Surrogate-model predictions

When fcc Pt(110) with an orthorhombic Mo₂C(010) overlayer is calculated with estimated r2SCAN+rVV10, the work of separation is 4.9 J/m².
When Pbam Y4C5(010) on Fdd2 Y3Ge5(010) is calculated with estimated r2SCAN+rVV10, the work of separation is 1.82 J/m².
We ran estimated r2SCAN+rVV10 on Immm Sr2PdO3(001) on I4/m Ga2Te5(121) and found that its work of separation is 0.63 J/m².
We ran estimated r2SCAN+rVV10 on monoclinic MgWO₄(110) with a hexagonal MnTe(0001) overlayer and found that its work of separation is 0.75 J/m².